In place of calculations or measurements, all entries below give a machine-learned model's estimate of what the named method would yield. Some random noise has been added.

In surrogate HSE06, the binding energy (energy released when two neutral defects form a neutral pair) associated with interstitial Hf with As at a site normally held by Sb as its nearest neighbour in zinc-blende GaSb is 0.4 eV.
Property: bulk-to-interface segregation energy; system: the Cr interstitial at the Si(001) face beneath a layer of Ca5Ge3 (remark: an idealized interface); surrogate r2SCAN value: -1.1 eV.
Based on surrogate HSE06, the neutral-pair binding energy for zinc-blende InP with vanadium at a site normally held by In sitting right next to the Ni_In substitutional defect is estimated at 0.42 eV.
With the surrogate HSE06 functional, the association energy (energy released on pairing, with all species neutral) for a substitutional Au atom and a single Li atom replacing Si in adjacent positions in the Si (Fd-3m) lattice works out to 1.3 eV.
In the case of rhombohedral LaAlO3 with Br occupying one O site sitting right next to the vanadium-on-Al substitution, the neutral complex binding energy from surrogate HSE06 is about 0.2 eV.
Using surrogate r2SCAN, we find that the relaxed work of separation for the interface between Ga(010) and Ta-ended tungsten carbide-type TaN(10-11) containing an amount of S equivalent to 2/3 ML (remark: not checked against measurements) is 1.2 J/m².
Density functional theory with surrogate HSE06 puts the defect-defect binding energy for the Sb_Ga substitutional defect as a nearest neighbour of the O interstitial in zinc-blende GaAs (remark: all defects neutral) at 1.08 eV.
The entry for Al2O3 (C2/m) containing vanadium at an interstitial site and P on the O sublattice as nearest neighbours records the surrogate HSE06 binding energy (drop in energy from two distant neutral defects to one neutral pair) as 4.6 eV.
The segregation energy (final minus initial energy as the dopant leaves the semiconductor interior for the best interface site) obtained with surrogate r2SCAN for substitutional In on the Si site at an interface site in the LaSn3/Si(110) stack (remark: an idealized interface) is about -1.71 eV.
Within surrogate HSE06, the binding energy for the O vacancy next to the Au_i defect in Al2O3 (R-3c) (remark: all defects neutral) comes to 8.2 eV.
According to surrogate r2SCAN+rVV10, the work of separation after relaxation for the Bi(0001)-on-Sc-ended ScB2(0001) (aluminium diboride structure) interface carrying S at a coverage of 3/4 ML (remark: this method has passed no lab check, and failed one on pairs that react) equals about 0.6 J/m2.
If you need the impurity-modified work of separation for Zn(0001) on Ti-ended Ti5Si3(10-11) (Mn5Si3 structure) with 5.7e14 C atoms per square centimetre trapped beneath the film (remark: this method has passed no lab check, and failed one on pairs that react), surrogate r2SCAN+rVV10 gives 1.9 J/m².
If you need the relaxed work of separation for the Al(001)/rock salt-type LiF(001) boundary decorated with an amount of P equivalent to 1/4 ML (remark: this method failed a lab check: a work of adhesion's change between two substrates), surrogate r2SCAN+rVV10 gives 0.3 J/m².
System: the W(110)-on-α-cristobalite-type SiO2(111) interface carrying 5.7e14 atoms/cm² of P (remark: not checked against measurements); functional: surrogate r2SCAN; work of separation (relaxed separated slabs minus the joined interface, per unit area, with the impurity on its preferred side): about 0.3 J/m².
What does surrogate r2SCAN+rVV10 give for the work of adhesion (energy per area to part the interface into relaxed surfaces, leaving the impurity where the energy is lower) of BaSO4(100) (baryte structure) coated with Au(111), with Al impurities at 7.8e14 cm⁻² at the boundary (remark: this method failed a lab check: a work of adhesion's change between two substrates)? 0.8 J/m2.
